compound & space group & system & method & ΔE$_f$ [eV] \\
\hline
Rh$_{11}$Ge$_6$ & C222 & neutral Rh vacancy defect, in the rhodium-rich limit & ML-r2SCAN & 0.57 \\
Pu$_8$Tc$_3$In$_4$S & R$\bar{3}$m & neutral In vacancy defect, in the indium-rich limit & ML-r2SCAN+rVV10 & 2.05 \\